Q: What does ML-DFT (r2SCAN) give for Ca2 Hf1 O4 (Fd$\bar{3}$m)?
A: The vibrational free energy at 600 K is -57 meV per atom.

Q: What does ML-DFT (r2SCAN) give for I1 Ni1 O6 Sc1 (P$\bar{3}$1c)?
A: The vibrational free energy at 600 K is -27 meV per atom.

Q: What does ML-DFT (r2SCAN) give for Rb2UO4 (I4/mmm)?
A: The vibrational free energy at 600 K is -128 meV per atom.

Task: estimate the ML-DFT (r2SCAN) result for Cr4 Mn1 Se8 Sn1 (F$\bar{4}$3m).
Answer: vibrational free energy at 600 K -159 meV per atom

Q: What does ML-DFT (r2SCAN) give for Co3 Ta1 (I4/mmm)?
A: The vibrational free energy at 600 K is -132 meV per atom.

Q: What does ML-DFT (r2SCAN) give for Hf1 K2 O4 (C2/m)?
A: The vibrational free energy at 600 K is -95 meV per atom.

Q: What does ML-r2SCAN+rVV10 give for ordered SnSe$_{0.5}$S$_{0.5}$ (P2$_1$/m)?
A: The vibrational free energy at 600 K is -209 meV per atom.

Task: estimate the ML-DFT (r2SCAN) result for Cr1 In1 Ni1 (F$\bar{4}$3m).
Answer: vibrational free energy at 600 K -158 meV per atom

Q: What does ML-DFT (r2SCAN) give for SrP2O4 (Cm)?
A: The vibrational free energy at 600 K is -46 meV per atom.

Task: estimate the ML-DFT (r2SCAN) result for K1 Np3 O9 Rb2 (C2).
Answer: vibrational free energy at 600 K -114 meV per atom

Task: estimate the ML-DFT (r2SCAN) result for BaAl (Pnma).
Answer: vibrational free energy at 600 K -214 meV per atom

Task: estimate the ML-DFT (r2SCAN) result for Cu1 Mn1 O6 Te1 (Cm).
Answer: vibrational free energy at 600 K -27 meV per atom

Task: estimate the ML-DFT (r2SCAN) result for C1 Cd2 O4 (Fddd).
Answer: vibrational free energy at 600 K -44 meV per atom

Q: What does ML-r2SCAN+U+rVV10 give for manganese(IV) oxide (MnO$_2$) (R$\bar{3}$m)?
A: The vibrational free energy at 600 K is 4 meV per atom.

Task: estimate the ML-DFT (r2SCAN) result for Rb2GeO3 (P21/c).
Answer: vibrational free energy at 600 K -122 meV per atom

Q: What does ML-DFT (r2SCAN) give for Be2GeP4 (Pnma)?
A: The vibrational free energy at 600 K is -42 meV per atom.

Q: What does ML-DFT (r2SCAN) give for Ge4 La2 Ni3 Rh1 (P2)?
A: The vibrational free energy at 600 K is -165 meV per atom.

Task: estimate the ML-r2SCAN+rVV10 result for Bi1 Co1 Si2 (Pmmn).
Answer: vibrational free energy at 600 K -125 meV per atom

Q: What does ML-DFT (r2SCAN) give for B1 La1 S3 (Pna2$_1$)?
A: The vibrational free energy at 600 K is -98 meV per atom.

Q: What does ML-DFT (r2SCAN) give for B6 Br1 H12 Rb3 Se4 (P6$_3$mc)?
A: The vibrational free energy at 600 K is 38 meV per atom.

Task: estimate the ML-DFT (r2SCAN) result for Ba3Ge2 (R-3).
Answer: vibrational free energy at 600 K -262 meV per atom

Task: estimate the ML-DFT (r2SCAN) result for Cs1 F3 Hg1 (Pm$\bar{3}$m).
Answer: vibrational free energy at 600 K -208 meV per atom

Q: What does ML-r2SCAN+rVV10 give for Na(H2)(SH) (Pmc21)?
A: The vibrational free energy at 600 K is 32 meV per atom.

Task: estimate the ML-DFT (r2SCAN) result for Br6 Ni1 Pt1 (R$\bar{3}$).
Answer: vibrational free energy at 600 K -197 meV per atom